Predictions of a model fitted to DFT:

With ML-r2SCAN, we obtain for AgGeO(NbO4) (C2/c) a m$_h$* of 7.0 m₀.
Calculations on EuZn8As6PS (Pnma) with ML-r2SCAN yield a G-modulus of 39.2 GPa.
With ML-r2SCAN, we obtain for InB$_2$AlS$_6$ (C2/c) a bulk modulus B$_0$ of 82 GPa.
With ML-r2SCAN+rVV10 with HSE06 band edges, we obtain for a TiO$_2$(101) (I4$_1$/amd)/orthorhombic Ba$_3$P$_4$(010) heterostructure, coincidence cell 2 a ΔE$_v$ (film relative to the substrate) of -3.25 eV.
With ML-r2SCAN, we obtain for CaTa on amorphous HfSiO4 (remark: a learned potential made the glass) an unrelaxed W$_{ad}$ of 2.53 J m⁻².
Calculations on amorphous Zr12P9Se79 with ML-r2SCAN+rVV10 (remark: a learned potential made the glass) yield a Young's modulus of elasticity of 17.1 GPa.
With ML-r2SCAN, we obtain for a dilute solid solution of tungsten in body-centered cubic V a solution energy relative to the elemental solute of -0.13 eV.
With ML-HSE06+D3, we obtain for GaSnSe$_2$ (Pm) a predicted energy gap of 0.43 eV.
Calculations on Ta$_3$Sr$_2$Ba$_5$O$_{15}$ (I4) with ML-r2SCAN yield a bulk modulus B$_0$ of 102 GPa.
Calculations on tetragonal NbAs(101) on top of rhombohedral RbSmS$_2$(10-14), coincidence cell 3 with ML-r2SCAN+rVV10 with HSE06 band edges (remark: this method failed a lab check; 4f levels left out) yield an electron injection barrier of 0.69 eV.
With ML-r2SCAN+rVV10, we obtain for C$_5$H$_8$ClNO$_3$ (P2$_1$2$_1$2$_1$) a bulk modulus B$_0$ of 17.1 GPa.
Calculations on Ag$_8$Tl$_4$Te$_3$Se$_3$ (P2$_1$/m) with ML-r2SCAN yield a high-frequency relative permittivity of 12.9.